Predictions of a model fitted to DFT for known or invented materials (not simulated directly)

* P21/c As2Se3(010) on I-42d CuInTe2(110): ML-r2SCAN+rVV10 (remark: this method failed a lab check) work of separation 0.3 J/m²
* F-43m GaAs(110) on I-4 Hg2GeSe4(001): ML-r2SCAN+rVV10 (remark: this method failed a lab check) work of separation 0.4 J/m²
* RbHoO₂(0001)/triclinic HfZrO₄(110) [baddeleyite (110)] junction: ML-r2SCAN+rVV10 (remark: this method failed a lab check) work of separation 0.3 J/m²
* As₂Te₃(001)/YGe(111) junction: ML-r2SCAN+rVV10 (remark: this method failed a lab check) work of separation 1.1 J/m²
* Al(100)/ZrOS(110) junction: ML-r2SCAN+rVV10 (remark: this method failed a lab check) work of separation 1.0 J/m²
* Ta₂N(0001)/MgAl₂C₂(0001) junction: ML-r2SCAN+rVV10 (remark: this method failed a lab check) work of separation 2.9 J/m²
* Sm₂O₂S(0001)/BeTe(110) junction: ML-r2SCAN+rVV10 (remark: this method failed a lab check) work of separation 0.8 J/m²
* Al(100)/LaMg(111) junction: ML-r2SCAN+rVV10 (remark: this method failed a lab check) work of separation 2.2 J/m²
* hexagonal CuAlO₂(112̄0)/TlF(100) junction: ML-r2SCAN+rVV10 (remark: this method failed a lab check) work of separation 0.5 J/m²
* P63/mmc MnAs(10-10) on P3221 SiO2(01-11): ML-r2SCAN+rVV10 (remark: this method failed a lab check) work of separation 0.9 J/m²
* Ni₂Si(001)/InN(112̄0) junction: ML-r2SCAN+rVV10 (remark: this method failed a lab check) work of separation 2.7 J/m²
* Ni₂Ge(100)/TiN(100) junction: ML-r2SCAN+rVV10 (remark: this method failed a lab check) work of separation 2.4 J/m²
* RbO(011)/rhombohedral Ga₂O₃(011̄2) junction: ML-r2SCAN+rVV10 (remark: this method failed a lab check) work of separation 0.4 J/m²
* ZnSe(110)/CsAu(110) junction: ML-r2SCAN+rVV10 (remark: this method failed a lab check) work of separation 0.5 J/m²
* P4mm BaTiO3(100) on I-42m Cu2WS4(001): ML-r2SCAN+rVV10 (remark: this method failed a lab check) work of separation 0.5 J/m²
* Zn(0001)/InBr(010) junction: ML-r2SCAN+rVV10 (remark: this method failed a lab check) work of separation 0.4 J/m²
* Pt(110)/As₂Te₃(100) junction: ML-r2SCAN+rVV10 (remark: this method failed a lab check) work of separation 2.6 J/m²
* IrF₃(011̄2)/BeO₂H₂(001) junction: ML-r2SCAN+rVV10 (remark: this method failed a lab check) work of separation 1.8 J/m²
* Ba₂ZnAs₂(110)/Cr₂O₃(0001) junction: ML-r2SCAN+rVV10 (remark: this method failed a lab check) work of separation 1.3 J/m²
* RbSmS₂(0001)/CdTe(111)B junction, lattice match 2: ML-r2SCAN+rVV10 (remark: this method failed a lab check) work of separation 0.6 J/m²
* Si₂CN₄(100)/SrAu₂O₄(112) junction: ML-r2SCAN+rVV10 (remark: this method failed a lab check) work of separation 2.2 J/m²
* Ta(110)/BiAlO₃(112̄0) junction: ML-r2SCAN+rVV10 (remark: this method failed a lab check) work of separation 3.8 J/m²
* CoSi(110)/Tm₂O₂S(0001) junction, lattice match 2: ML-r2SCAN+rVV10 (remark: this method failed a lab check) work of separation 1.0 J/m²
* Zn₂V₂O₇(110)/Ag₂ZnSiS₄(010) junction: ML-r2SCAN+rVV10 (remark: this method failed a lab check) work of separation 0.6 J/m²